The following values are all machine-learning estimates of the named functional's results, rather than calculations or measurements. Some random noise has been added.

For reference, the surrogate r²SCAN interface segregation energy for an interstitial Ru atom at the Gd5Si3 (relaxed from COD 1533596)/Si(111) interface (remark: an idealized interface) is -3.0 eV.
Property: best-site segregation energy; system: the Al interstitial located at the Si(110)/Ti2AlN (MAX phase) boundary (remark: an idealized interface); surrogate r²SCAN value: -2.9 eV.
For a system consisting of one P atom in place of a host Si atom at an interface site in the V3Ge/Si(001) stack (remark: an idealized interface), the surrogate r²SCAN segregation energy (final minus initial energy as the dopant leaves the semiconductor interior for the best interface site) is -0.89 eV.
The entry for a single Pd interstitial at the plane of contact between Yb3Ge5 and SiGe(001) (remark: an idealized interface) records the surrogate r²SCAN bulk-to-interface transfer energy (dopant energy at the best interface site minus that in the semiconductor) as about -2.2 eV.
With surrogate r²SCAN, the interface segregation energy (lowest-energy interface site minus semiconductor bulk site) for PtGa2 on Si(111) with an interstitial Ru atom at the interface (remark: an idealized interface) is -2.18 eV.
The short answer is that the surrogate r²SCAN segregation energy (negative when the best interface site is more stable than a site inside the semiconductor) for In on the Si sublattice at the plane of contact between HfGe2 and Si(001) (remark: an idealized interface) is about -1.8 eV.
In this work, the interface segregation energy (referenced to the dopant inside the semiconductor, negative if the best interface site attracts it) for interstitial Zn at the boundary between Si(110) and a film of Os (remark: an idealized interface) at the surrogate r²SCAN level is about -1.73 eV.
Here the segregation energy (negative when the best interface site is more stable than a site inside the semiconductor) for one Te atom in place of a host Si atom sitting between the Ni4B3 film and the Si(001) surface (remark: an idealized interface) is given by surrogate r²SCAN as -1.20 eV.
Turning to an interstitial Fe atom where Sc3Si5 meets Si(001) (remark: an idealized interface), the surrogate r²SCAN best-site segregation energy amounts to about -2.1 eV.
Property: best-site segregation energy; system: an extra W atom between lattice sites where MoSi2 meets Ge(111) (remark: an idealized interface); surrogate r²SCAN value: about -3.69 eV.
Surrogate r²SCAN interface segregation energy (lowest-energy interface site minus semiconductor bulk site) for interstitial C at the Si(001) face beneath a layer of RuO2 (remark: an idealized interface): -4.33 eV.
The entry for In on the Ge sublattice at the interface of Ge(001) with an overlayer of a-Al0.8Y0.2O1.5 (remark: an idealized interface; a learned potential made the glass) records the surrogate r²SCAN segregation energy (best interface site versus semiconductor bulk, negative values favour pile-up) as -0.41 eV.
Going by surrogate r²SCAN, the segregation energy (final minus initial energy as the dopant leaves the semiconductor interior for the best interface site) for the Na_i defect placed at the Na-on-Si(110) interface (remark: an idealized interface) should be -1.92 eV.
Surrogate r²SCAN predicts the segregation energy (best interface site versus semiconductor bulk, negative values favour pile-up) for a single S interstitial at the ScGe/SiGe(001) interface (remark: an idealized interface) to be -2.2 eV.
For P on the Si sublattice at the boundary between Si(001) and a film of Ta2B (relaxed from COD 1511330) (remark: an idealized interface), we find the surrogate r²SCAN interfacial segregation energy to be about -0.7 eV.
Note on the Sc interstitial where Pd meets Si(111) (remark: an idealized interface): segregation energy (dopant energy at the best interface site minus that inside the semiconductor) with surrogate r²SCAN is about -2.7 eV.
